At the ML-r²SCAN level, ScRhGa2Si in Imm2 shows an average imaginary part of the interband relative permittivity (800–2500 nm) of 28.7. According to ML-r²SCAN, Ag3Mg4 in R-3m has an average imaginary part of the interband relative permittivity (800–2500 nm) of 26.9. According to ML-r²SCAN, CaSi2Ni3Ir14 in Pmm2 has an average imaginary part of the interband relative permittivity (800–2500 nm) of 73.8. According to ML-r²SCAN, Ta2NbGeSi8 in P6/mmm has an average imaginary part of the interband relative permittivity (800–2500 nm) of 27.3. At the ML-r²SCAN level, CaZn2Al6 in P4/mmm shows an average imaginary part of the interband relative permittivity (800–2500 nm) of 53.4. At the ML-r²SCAN level, BaSrZn2InAu in C2/m shows an average imaginary part of the interband relative permittivity (800–2500 nm) of 34.6. At the ML-r²SCAN level, Zr3AlGaFe2 in Cmmm shows an average imaginary part of the interband relative permittivity (800–2500 nm) of 38.2. At the ML-r²SCAN level, MgIrPt4 in Cmcm shows an average imaginary part of the interband relative permittivity (800–2500 nm) of 73.2. According to ML-r²SCAN, Ba3Zn5InSn3Pt8 in C2/m has an average imaginary part of the interband relative permittivity (800–2500 nm) of 39.9. According to ML-r²SCAN, W12In3Ge in P4/mmm has an average imaginary part of the interband relative permittivity (800–2500 nm) of 39.5. At the ML-r²SCAN level, Ca3AgSn12 in P4/mmm shows an average imaginary part of the interband relative permittivity (800–2500 nm) of 91.8. At the ML-r²SCAN level, AuBiSb in P213 shows an average imaginary part of the interband relative permittivity (800–2500 nm) of 45.9. At the ML-r2SCAN+rVV10 level, Pr3InSr in Pm-3m shows an average imaginary part of the interband relative permittivity (800–2500 nm) of 37.5. At the ML-r²SCAN level, Nb4BAg2 in Cmcm shows an average imaginary part of the interband relative permittivity (800–2500 nm) of 48.7. According to ML-r²SCAN, Nd2Pd3Ga4Al in P-4m2 has an average imaginary part of the interband relative permittivity (800–2500 nm) of 36.3. At the ML-r²SCAN level, Sr12Au6N in P-1 shows an average imaginary part of the interband relative permittivity (800–2500 nm) of 27.8. According to ML-r²SCAN, Na2ScFeO6 in Fm-3m has an average imaginary part of the interband relative permittivity (800–2500 nm) of 7.7. According to ML-r²SCAN, La16Ag7SnPd15 in Cmmm has an average imaginary part of the interband relative permittivity (800–2500 nm) of 34.0. At the ML-r²SCAN level, Ti3Co4Mn in R-3m shows an average imaginary part of the interband relative permittivity (800–2500 nm) of 22.9. According to ML-r²SCAN, NiGeSb in P21/c has an average imaginary part of the interband relative permittivity (800–2500 nm) of 32.6. At the ML-r²SCAN level, La2AuTi3 in P3m1 shows an average imaginary part of the interband relative permittivity (800–2500 nm) of 54.6. At the ML-r²SCAN level, Sc3Ti2Sb4 in C2/m shows an average imaginary part of the interband relative permittivity (800–2500 nm) of 25.8. At the ML-r²SCAN level, Zr2Ta3W in R-3m shows an average imaginary part of the interband relative permittivity (800–2500 nm) of 41.5. According to ML-r²SCAN, Ag3MnAu4 in P4/mmm has an average imaginary part of the interband relative permittivity (800–2500 nm) of 30.9. According to ML-r²SCAN, Nb14TaAu in C2221 has an average imaginary part of the interband relative permittivity (800–2500 nm) of 60.8. At the ML-r²SCAN level, RbCu4Sb2 in R-3m shows an average imaginary part of the interband relative permittivity (800–2500 nm) of 5.9. At the ML-r²SCAN level, Sm3Au2Zn2P4 in Cmm2 shows an average imaginary part of the interband relative permittivity (800–2500 nm) of 12.1. According to ML-r²SCAN, Mg8GeBi2 in C2/m has an average imaginary part of the interband relative permittivity (800–2500 nm) of 35.2. At the ML-r²SCAN level, RuIrZn6 in Pmm2 shows an average imaginary part of the interband relative permittivity (800–2500 nm) of 33.5. At the ML-r²SCAN level, Cu2Au6Ga in Fmmm shows an average imaginary part of the interband relative permittivity (800–2500 nm) of 27.6. According to ML-r²SCAN, La2Rh3PtSi4 in P-4m2 has an average imaginary part of the interband relative permittivity (800–2500 nm) of 38.7. According to ML-r²SCAN, ZrPdGa2 in Cmcm has an average imaginary part of the interband relative permittivity (800–2500 nm) of 25.1.